# A fitted model's guesses (not first-principles results)

| Crystal | Space group | Case | Method | Remark | Result |
|---|---|---|---|---|---|
| CoPd₇Se₈ | P-4 | (110) surface | ML-r2SCAN | - | r2SCAN-calculated adsorption energy E_ads for NH₃ -1.10 eV |
| amorphous In₂O₃-doped Ga₂O₃ (12 mol% In₂O₃) | - | - | ML-r2SCAN+rVV10 | a learned potential made the glass | per-atom formation energy -1.98 eV atom⁻¹ |
| Pb(111)/quartz-structured GeO₂(0001) | - | - | ML-r2SCAN+rVV10 with HSE06 band edges | - | barrier height ΦBn 0.19 eV |
| RbCuH₂F | Pnma | - | ML-r2SCAN | - | estimated band-gap energy 0.76 eV |
| TiNb₁₂In₃ | P4/mmm | (101) surface | ML-r2SCAN | - | surface energy γ 2.14 J/m2 |
| WPd8 | I4/mmm | - | ML-r2SCAN | - | plasma frequency ωp 4.35 eV |
| Li₃Rh₂Sn₃ | R3m | (11-20) surface | ML-r2SCAN | - | work function φ 4.01 eV |
| Ba2Na10Mg3Si6Ge9O40 | P1 | - | ML-r2SCAN | - | electron effective mass m* 0.49 mₑ |
| MgO | P6₃mc | Mg vacancy diffusion, ion charge: 2, path: the easiest | ML-r2SCAN on a learned potential's paths | - | barrier height for migration 1.23 eV |
| KThPt₄ | F-43m | - | ML-r2SCAN | - | intrinsic resistivity at 300 K 30.0 micro-ohm cm |
| cubic AlSb(110)/tetragonal TeO₂(110) stack | - | - | ML-r2SCAN+rVV10 with HSE06 band edges | - | VBO (AlSb relative to TeO₂) 2.16 eV |
| CuCo₂Cl₆ | C2/c | (001) surface | ML-r2SCAN+U+rVV10 | - | surface energy γ 0.19 J/m2 |